Calculated results with some random noise added

## GaN, gallium-site zinc neighboring nitrogen-site carbon
approximate HSE results
E_bind (positive means attraction) for E_F at midgap: -0.19 eV

## alpha-Al2O3, interstitial copper neighboring aluminum-site zinc
approximate HSE results
remark: the host may rearrange around Zn_Al–Cu_i(-2); Zn_Al–Cu_i can rearrange into a lower defect; the host may rearrange around Cu_i(-1)
E_bind (positive means attraction) for E_F at the CBM: 0.61 eV

## monoclinic HfO2, hafnium-site scandium neighboring hafnium-site scandium
approximate HSE results
E_bind (positive means attraction) for Sc_Hf^{0} + Sc_Hf^{0} → (Sc_Hf–Sc_Hf)^{0}: 1.31 eV

## Si, substitutional selenium neighboring substitutional gold
approximate HSE results
E_bind (positive means attraction) for Au_Si^{-} + Se_Si^{0} → (Au_Si–Se_Si)^{-}: 1.73 eV